Machine-learned estimates follow: all values approximate what the named method would give, and none is a calculation or measurement. Some random noise has been added.

The defect-pair binding energy for the first-neighbour pair formed by substitutional F on the Si site and the Pt_Si substitutional defect in Si (Fd-3m) (remark: all defects neutral), according to ML-predicted HSE06, is about 2.3 eV.
Entry for the Mo interstitial next to Li substituting for Ge in germanium (remark: all defects neutral): ML-predicted HSE06 pair binding energy = about 2.1 eV.
Checked the ML-predicted HSE06 defect-pair binding energy (all species neutral, positive for attraction) for SiGe, ordered as zinc blende (the real alloy is random) with Co substituting for Ge sitting right next to the Cd-on-Ge substitution and got 0.2 eV.
For a system consisting of the dopant-decorated vacancy Te2Bi2V in silicon, the ML-predicted HSE06 overall cluster binding energy (all species neutral, positive when more stable than the fully separated parts) is about 9.4 eV.
In this work, the binding energy (drop in energy from two distant neutral defects to one neutral pair) for Bi at a site normally held by Si and a single Sb atom replacing Ge on neighbouring sites in SiGe at the ML-predicted HSE06 level is -0.18 eV.
At the ML-predicted HSE06 level, the pair stabilization energy (energy saved by combining two neutral defects into a neutral complex) for substitutional H immediately neighbouring Mo on the Ge sublattice in Ge is 1.7 eV.
Applied to a pair of adjacent defects in SiGe, ordered as zinc blende (the real alloy is random) comprising interstitial W and As substituting for Ge, ML-predicted HSE06 gives the pair stabilization energy (energy saved by combining two neutral defects into a neutral complex) as about 0.1 eV.
ML-predicted HSE06 predicts the binding energy for Sb at a site normally held by Si and an empty Ge lattice site in adjacent positions in the SiGe (F-43m) lattice (remark: all defects neutral) to be 1.53 eV.
The predicted vacancy-dopant cluster binding energy (amount by which the neutral cluster lies below all its isolated neutral parts) for the vacancy-centred BiB2V cluster in germanium, using ML-predicted HSE06, is about 1.8 eV.
Estimated complex binding energy (sum of the two neutral formation energies minus that of the neutral pair) for the Mg-on-Ge substitution adjacent to a monovacancy in Ge (ML-predicted HSE06): about 1.86 eV.
We report the ML-predicted HSE06 defect binding energy (pair and separate parts all uncharged, positive means bound) for a single Zr atom replacing Si paired with Zr at a site normally held by Si at nearest-neighbour distance in SiGe, ordered as zinc blende (the real alloy is random) as 0.4 eV.
Applied to a defect pair in Ge (Fd-3m) with an interstitial W atom next to one Au atom in place of a host Ge atom, ML-predicted HSE06 gives the complex binding energy (sum of the two neutral formation energies minus that of the neutral pair) as 1.85 eV.
For the binding energy (neutral pair relative to its separate neutral parts, positive if bound) of a single La atom replacing Ge and substitutional F on the Si site in adjacent positions in the SiGe (F-43m) lattice, ML-predicted HSE06 yields 4.2 eV.
Here the binding energy (separated minus paired, all defects neutral) for interstitial Ni paired with Ni at an interstitial site at nearest-neighbour distance in Si (Fd-3m) is given by ML-predicted HSE06 as 0.8 eV.
The short answer is that the ML-predicted HSE06 pair binding energy (energy of the isolated neutral defects minus that of the neutral pair) for Ba on a host lattice site directly beside vanadium on the Ge sublattice in germanium is 2.50 eV.
The predicted binding energy (drop in energy from two distant neutral defects to one neutral pair) for substitutional B in the first coordination shell of the Ni-on-Ge substitution in Ge (Fd-3m), using ML-predicted HSE06, is -0.1 eV.
Estimated interstitial trapping energy for a vacancy whose nearest neighbours include four P in Ge after capturing a single Al interstitial (remark: all defects neutral) (ML-predicted HSE06): about 3.8 eV.
Here the interstitial trapping energy for the defect in Ge made by adding one O atom in an interstitial position to a vacancy decorated with four Si on adjacent substitutional sites (remark: all defects neutral) is given by ML-predicted HSE06 as 2.6 eV.
